We used a machine-learned model to estimate what the named method would give for every value below; these are not calculations or measurements. Some random noise has been added.

Surrogate DFT-HSE06 predicts the pairing energy (neutral pair from neutral constituents, energy cost of separating the pair) for interstitial boron neighboring a substitutional zinc impurity at the cadmium site in zinc-blende cadmium(II) telluride to be 0.63 eV.
For a fluorine–lanthanum defect pair (F_i–La_Sn) in α-tin(II) oxide (P4/nmm), the binding energy for neutral pair from neutral constituents (energy released on pairing) at the surrogate DFT-HSE06 level of theory is about 1.54 eV.
The surrogate DFT-HSE06 result for the E<sub>bind</sub> (positive if bound) for neutral pair from neutral constituents of a defect pair of vanadium at an interstitial site and O-site P in rutile titanium dioxide (P4<sub>2</sub>/mnm) is 2.0 eV.
Surrogate DFT-HSE06 puts the binding energy (isolated defects minus complex) for neutral pair from neutral constituents for a defect pair of a Ru interstitial defect and a vanadium interstitial defect in bixbyite In2O3 at about 1.3 eV.
Surrogate DFT-HSE06 predicts the E_b (positive = bound) for neutral pair from neutral constituents for the complex formed by a vanadium interstitial and a substitutional Cr impurity at the N site in Si2N2O (Cmc2_1) to be 4.8 eV.
Our surrogate DFT-HSE06 estimate of the pairing energy for neutral defects (energy released on pairing) for Nb at an interstitial site neighboring a substitutional Cl impurity at the Te site in ZnTe is 0.48 eV.
Surrogate DFT-HSE06 binding energy (cost of moving the two defects far apart, all species neutral) for the Au-on-W substitution directly beside the Al adatom in 1L WS₂: about 3.78 eV.
Result for the H<sub>i</sub>–Ru<sub>i</sub> center in GaSb-I, surrogate DFT-HSE06 level, binding energy (positive if they attract) (between neutral defects): about 2.3 eV.
The surrogate DFT-HSE06 complex binding energy for neutral pair from neutral constituents (> 0 is attractive) for Si on the P site adjacent to vanadium on the Ga site in GaP is 1.71 eV.
With exchange and correlation described by surrogate DFT-HSE06, the complex binding energy (positive means attraction) for neutral pair from neutral constituents for the Li_i-Br_O associate in InGaZnO4 (P2/m, No. 10, long-range-ordered alloy) is about -0.4 eV.
Surrogate DFT-HSE06 pair binding energy (neutral charge states, negative if unbound) for a single Si atom replacing Mo as a nearest neighbour of F at a site normally held by Mo in 1L MoTe₂: 1.72 eV.
In surrogate DFT-HSE06, the binding energy (positive if they attract) (between neutral defects) associated with an Al-site vacancy paired with interstitial Ti (V_Al–Ti_i) in aluminium arsenide (AlAs) is 4.86 eV.
Question: For Ni_W-V_W in 2H-tungsten disulfide, what is the complex binding energy for neutral defects (energy cost of separating the pair) in surrogate DFT-HSE06? Answer: 0.5 eV.
With the surrogate DFT-HSE06 functional, the E_bind (energy released on pairing) for neutral defects for Bi on La's site next to interstitial W in hexagonal La2O3 (P-3m1) works out to about 1.7 eV.
For a La-for-Sc substitution complexed with a Cu-for-Sc substitution in cubic scandium(III) oxide, the association energy (neutral defects, isolated defects minus complex) at the surrogate DFT-HSE06 level of theory is 1.0 eV.
Surrogate DFT-HSE06 predicts the pairing energy (energy cost of separating the pair) for neutral defects for the (N_O–Fe_Ga) defect complex in beta-Ga2O3 to be 1.1 eV.
Going by surrogate DFT-HSE06, the association energy (> 0 is attractive) for neutral pair from neutral constituents for the gold-boron pair (Auᵢ–Bᵢ) in cubic zinc monosulfide should be about 2.7 eV.
